Calculated results with some random noise added

compound & system & functional & result \\
\hline
hexagonal BN & W hopping between interstitial positions, +2 charge state, unpaired electrons: 2 & approximate r²SCAN & migration barrier within the (0 0 1) plane 1.88 eV \\
garnet Y$_3$Al$_5$O$_{12}$ & diffusion of O-site S via O vacancies, +2 charge state & approximate r²SCAN & barrier to long-range migration in three dimensions 1.8 eV \\